ML-HSE06 + SOC gives the ZnO/Ga0.75In0.25N heterojunction (substrate: GaN(0001)) (remark: this method failed a lab check) an E_c(In0.25Ga0.75N) - E_c(ZnO) of -0.32 eV. ML-HSE06 + SOC gives the Ga0.125Al0.875As/In0.1875Ga0.8125As0.9375P0.0625 heterojunction (substrate: Ge(110)) (remark: this method failed a lab check) an E_c(In0.1875Ga0.8125As0.9375P0.0625) - E_c(Al0.875Ga0.125As) of -0.28 eV. ML-HSE06 + SOC gives Zn0.625Cd0.375Se/GaAs0.5625Sb0.4375 on GaAs(110) (remark: this method failed a lab check) an E_c(GaAs0.5625Sb0.4375) - E_c(Zn0.625Cd0.375Se) of 0.29 eV. ML-HSE06 + SOC gives the Al0.5625Ga0.4375As0.75P0.25/Ga0.6875Al0.3125As heterojunction (substrate: Ge(110)) (remark: this method failed a lab check) an E_c(Al0.3125Ga0.6875As) - E_c(Al0.5625Ga0.4375As0.75P0.25) of -0.01 eV. ML-HSE06 + SOC gives AlAs0.4375Sb0.5625/In0.875Al0.125As on In0.25Ga0.75As(001) (remark: this method failed a lab check) an E_c(In0.875Al0.125As) - E_c(AlAs0.4375Sb0.5625) of -0.70 eV. ML-HSE06 + SOC gives the AlSb0.3125P0.6875/Hg0.3125Cd0.25Mg0.4375S0.75Se0.25 heterojunction (substrate: InP(001)) (remark: this method failed a lab check) an E_c(Hg0.3125Cd0.25Mg0.4375S0.75Se0.25) - E_c(AlP0.6875Sb0.3125) of -0.52 eV. ML-HSE06 + SOC predicts that the InAs/Cd0.0625Mg0.9375S0.6875Se0.3125 heterojunction (substrate: InP(001)) (remark: this method failed a lab check) has an E_c(Cd0.0625Mg0.9375S0.6875Se0.3125) - E_c(InAs) of 1.25 eV. ML-HSE06 + SOC gives the In0.4375Ga0.5625As0.4375Sb0.5625/Ga0.8125Al0.1875Sb heterojunction (substrate: GaSb(001)) (remark: this method failed a lab check) an E_c(Al0.1875Ga0.8125Sb) - E_c(In0.4375Ga0.5625As0.4375Sb0.5625) of 0.62 eV. ML-HSE06 + SOC predicts that Al0.8125Ga0.1875As0.75Sb0.25/CdSe on ZnTe(001) (remark: this method failed a lab check) has an E_c(CdSe) - E_c(Al0.8125Ga0.1875As0.75Sb0.25) of -0.85 eV. ML-HSE06 + SOC gives the Al0.875In0.125As/Ge0.5625Si0.4375 heterojunction (substrate: GaAs(110)) (remark: this method failed a lab check) an E_c(Si0.4375Ge0.5625) - E_c(In0.125Al0.875As) of -0.14 eV. ML-HSE06 + SOC predicts that the Cd0.3125Hg0.6875Te/CdTe0.8125Se0.1875 heterojunction (substrate: CdTe(001)) (remark: this method failed a lab check) has an E_c(CdSe0.1875Te0.8125) - E_c(Hg0.6875Cd0.3125Te) of 0.65 eV. ML-HSE06 + SOC predicts that the In0.1875Ga0.8125As0.25Sb0.75/InAs heterojunction (substrate: GaSb(001)) (remark: this method failed a lab check) has an E_c(InAs) - E_c(In0.1875Ga0.8125As0.25Sb0.75) of -0.55 eV. ML-HSE06 + SOC gives Hg0.375Zn0.5Cd0.125Te/CdTe on CdTe(110) (remark: this method failed a lab check) an E_c(CdTe) - E_c(Hg0.375Zn0.5Cd0.125Te) of 0.45 eV. ML-HSE06 + SOC predicts that the Zn0.375Cd0.625S0.0625Se0.9375/Al0.6875Ga0.3125As0.5Sb0.5 heterojunction (substrate: GaSb(001)) (remark: this method failed a lab check) has an E_c(Al0.6875Ga0.3125As0.5Sb0.5) - E_c(Zn0.375Cd0.625S0.0625Se0.9375) of 0.80 eV. ML-HSE06 + SOC gives CdSe/CdTe on Hg0.4375Mg0.5625Te(110) (remark: this method failed a lab check) an E_c(CdTe) - E_c(CdSe) of 0.87 eV. ML-HSE06 + SOC gives the Ga0.8125Al0.1875Sb/Ga0.5625In0.4375Sb heterojunction (substrate: In0.125Al0.875Sb(001)) (remark: this method failed a lab check) an E_c(In0.4375Ga0.5625Sb) - E_c(Al0.1875Ga0.8125Sb) of -0.20 eV. ML-HSE06 + SOC predicts that the InP0.25As0.75/GaSb heterojunction (substrate: GaSb(001)) (remark: this method failed a lab check) has an E_c(GaSb) - E_c(InAs0.75P0.25) of 0.77 eV. ML-HSE06 + SOC gives In0.25Al0.125Ga0.625As/AlAs on GaAs0.25Sb0.75(001) (remark: this method failed a lab check) an E_c(AlAs) - E_c(In0.25Al0.125Ga0.625As) of 0.47 eV. ML-HSE06 + SOC predicts that the In0.75Ga0.25As0.8125Sb0.1875/GaSb heterojunction (substrate: InAs(001)) (remark: this method failed a lab check) has an E_c(GaSb) - E_c(In0.75Ga0.25As0.8125Sb0.1875) of 0.85 eV. ML-HSE06 + SOC predicts that the In0.125Al0.875As0.5625Sb0.4375/GaSb heterojunction (substrate: InP(001)) (remark: this method failed a lab check) has an E_c(GaSb) - E_c(In0.125Al0.875As0.5625Sb0.4375) of 0.00 eV. ML-HSE06 + SOC predicts that the Ga0.375Al0.625N/Al0.875In0.125N heterojunction (substrate: ZnO(0001)) (remark: this method failed a lab check) has an E_c(In0.125Al0.875N) - E_c(Al0.625Ga0.375N) of -0.05 eV. ML-HSE06 + SOC predicts that Al0.25Ga0.75As/In0.4375Ga0.5625Sb on InP(001) (remark: this method failed a lab check) has an E_c(In0.4375Ga0.5625Sb) - E_c(Al0.25Ga0.75As) of 0.22 eV. ML-HSE06 + SOC predicts that the Al0.9375In0.0625N/Al0.6875In0.3125N heterojunction (substrate: AlN(0001)) (remark: this method failed a lab check) has an E_c(In0.3125Al0.6875N) - E_c(In0.0625Al0.9375N) of -1.29 eV. ML-HSE06 + SOC gives GaP0.1875Sb0.8125/Al0.1875Ga0.8125Sb on GaSb(001) (remark: this method failed a lab check) an E_c(Al0.1875Ga0.8125Sb) - E_c(GaP0.1875Sb0.8125) of 0.29 eV. ML-HSE06 + SOC gives the GaSb0.375As0.625/Mg0.8125Zn0.1875Se heterojunction (substrate: Hg0.5Cd0.5S(110)) (remark: this method failed a lab check) an E_c(Zn0.1875Mg0.8125Se) - E_c(GaAs0.625Sb0.375) of 0.55 eV. ML-HSE06 + SOC predicts that the Cd0.5625Zn0.4375Se/Zn0.625Cd0.375S0.8125Te0.1875 heterojunction (substrate: GaSb(110)) (remark: this method failed a lab check) has an E_c(Zn0.625Cd0.375S0.8125Te0.1875) - E_c(Zn0.4375Cd0.5625Se) of 0.03 eV. ML-HSE06 + SOC predicts that the CdTe0.25S0.75/Mg0.875Cd0.125S heterojunction (substrate: InP(001)) (remark: this method failed a lab check) has an E_c(Cd0.125Mg0.875S) - E_c(CdS0.75Te0.25) of 1.13 eV. ML-HSE06 + SOC gives the Al0.4375In0.5625As/Cd0.5625Mg0.4375S0.5Se0.5 heterojunction (substrate: ZnTe(110)) (remark: this method failed a lab check) an E_c(Cd0.5625Mg0.4375S0.5Se0.5) - E_c(In0.5625Al0.4375As) of 0.12 eV. ML-HSE06 + SOC predicts that the Zn0.875Mg0.125O/In0.1875Al0.4375Ga0.375N heterojunction (substrate: GaN(0001)) (remark: this method failed a lab check) has an E_c(In0.1875Al0.4375Ga0.375N) - E_c(Mg0.125Zn0.875O) of 0.14 eV. ML-HSE06 + SOC gives the Ge0.125Si0.875/Hg0.375Zn0.125Cd0.5S0.5Se0.5 heterojunction (substrate: InP(110)) (remark: this method failed a lab check) an E_c(Hg0.375Zn0.125Cd0.5S0.5Se0.5) - E_c(Si0.875Ge0.125) of -0.28 eV. ML-HSE06 + SOC predicts that the In0.125Al0.1875Ga0.6875N/Ga0.25Al0.75N heterojunction (substrate: GaN(10−10)) (remark: this method failed a lab check) has an E_c(Al0.75Ga0.25N) - E_c(In0.125Al0.1875Ga0.6875N) of 0.91 eV. ML-HSE06 + SOC predicts that InAs/GaAs0.5625Sb0.4375 on InP(001) (remark: this method failed a lab check) has an E_c(GaAs0.5625Sb0.4375) - E_c(InAs) of 0.58 eV.